Learned estimates of DFT results for known or invented materials (not first-principles results)

We ran ML-HSE06 on SrCu4O3 [P-1] and found that its predicted band gap is 2.20 eV.

When a film of a-HfGeO₄ on 4H-SiC is calculated with ML-r2SCAN with hybrid band edges (remark: a learned potential made the glass; this method failed a lab check), the electron barrier is 0.59 eV.

When Cr on Mg's site in Li2MgSi [P-43m] is calculated with ML-HSE06 (remark: further charges may be stable), the transition level above valence band (+1/0) is 0.02 eV.

We ran ML-HSE06 on amorphous Si₅₆Te₄₄ (remark: a learned potential made the glass) and found that its predicted gap without tail states is 1.68 eV.

We ran ML-r2SCAN on the Zr₃Al/a-HfO₂ interface (remark: a learned potential made the glass; this method failed a lab check) and found that its effective work function is 3.50 eV.

When the Ca₃Al₂Sn₂(011) surface [Immm] is calculated with ML-r2SCAN, the work function is 3.09 eV.

When (B,Na)Ox-inserted amorphous SiO₂/HfO₂ (inserted cations: 50% B, 50% Na) is calculated with ML-r2SCAN (remark: a learned potential made the glass; this method failed a lab check; the HfO2 is largely crystalline), the threshold shift is -1.098 V.

We ran ML-r2SCAN on Lu₁₂Ta₃TcO₂₈ [C2] and found that its predicted band gap is 0.80 eV.

When SiAg6S2O11 [Pnnm] is calculated with ML-r2SCAN, the hole mass is 2.90 m_e.

We ran ML-r2SCAN on the (010) surface of Sc2B3Ag [Pccm] and found that its surface energy is 1.41 J/m².

We ran ML-r2SCAN on MgPdO₄ [P2₁/c] (at 300 K) and found that its isotopically pure lattice thermal conductivity is 19.0 W/(m K).

We ran ML-r2SCAN on a learned potential's paths on magnesium vacancy hopping in Mg₃W₂O₉ [C2/c] (ion charge: 2, path: the easiest) and found that its migration barrier is 1.21 eV.

We ran ML-r2SCAN on the crystalline MoIn/a-HfO₂ interface (remark: a learned potential made the glass; this method failed a lab check) and found that its effective work function is 4.04 eV.

We ran ML-r2SCAN on La₂MnTiS₆ [P2₁/c] (remark: without LO-TO splitting) and found that its top optical phonon is 350 cm⁻¹.

When crystalline Ta3Nb on amorphous HfO2 with 2 O/nm² between them is calculated with ML-r2SCAN (remark: a learned potential made the glass), the unrelaxed work of separation is 3.16 J/m².

When V_O⁰ in PbMg₂ZrO₆ [R3] (O-rich) is calculated with ML-r2SCAN, the defect formation energy is 2.56 eV.

We ran ML-HSE06 + spin-orbit coupling on the InAs/AlₓGa₁₋ₓAs (x = 0.4375) interface grown on InP(001) (remark: this method failed a lab check) and found that its hole barrier from the first layer into the second is 0.21 eV.

When the β-Al₀.₂₅In₀.₅Ga₁.₂₅O₃/β-(AlₓGa₁₋ₓ)₂O₃ (x = 0.125) interface grown on β-Ga₂O₃(001) is calculated with an ML model of a dielectric-dependent hybrid + spin-orbit coupling (remark: this method failed a lab check), the hole barrier from the first layer into the second is 0.18 eV.

We ran ML-r2SCAN on the PtSe₂(111) surface [Pa3̄] and found that its surface energy is 0.54 J/m².

We ran ML-r2SCAN+rVV10 on Pt2CuSi2 [P-3m1] and found that its predicted band gap is 0.00 eV.

When Ag(111)/monolayer h-BN is calculated with ML-r2SCAN+rVV10, the unrelaxed work of separation is 0.41 J/m².

When amorphous Ge13Si9Se43Te35 is calculated with ML-r2SCAN+rVV10 (remark: a learned potential made the glass), the formation energy is -0.12 eV/atom.

When Ca₄MgGa₂Si₃O₁₄ [P1] is calculated with ML-r2SCAN (remark: without LO-TO splitting), the top optical phonon is 1013 cm⁻¹.

When the β-Al₀.₇₅In₀.₅Ga₀.₇₅O₃/β-Ga₂O₃ interface grown on β-Al₀.₅Ga₁.₅O₃(010) is calculated with an ML model of a dielectric-dependent hybrid + spin-orbit coupling (remark: this method failed a lab check), the electron barrier from the first layer into the second is 0.09 eV.

When Ba4La11Zn6In3 [P63] is calculated with ML-r2SCAN, the energy of formation is -0.31 eV per atom.

We ran ML-r2SCAN+rVV10 with HSE06 band edges on P4/mmm FePt(001) on P63/mmc MoS2(0001) (remark: this method failed a lab check) and found that its electron barrier is 0.62 eV.

We ran ML-r2SCAN on BaCuPb₂WO₈ [Cc] and found that its mean lattice thermal conductivity with one isotope of each element at 300 K by the Boltzmann equation in r2SCAN is 1.15 W/(m K).

When the interface between Ir(001) and GaPO₄(011̄2) is calculated with ML-r2SCAN+rVV10 with HSE06 band edges, the electron barrier is 2.81 eV.

We ran ML-HSE06 + spin-orbit coupling on the GaAs₁₋ₓSbₓ (x = 0.125)/Al₀.₃₁₂₅Ga₀.₆₈₇₅As₀.₇₅Sb₀.₂₅ interface grown on In₀.₁₈₇₅Ga₀.₈₁₂₅As(001) (remark: this method failed a lab check) and found that its electron barrier from the first layer into the second is 0.36 eV.

When Asᵢ in TiCoAs [F4̄3m] is calculated with ML-HSE06 (remark: further charges may be stable), the transition level above valence band (0/-1) is 1.30 eV.

When InTa₂N₂ [Amm2] is calculated with ML-r2SCAN, the plasma frequency is 4.19 eV.

When B₇AsSb₆ [P3m1] is calculated with ML-r2SCAN, the predicted band gap is 0.70 eV.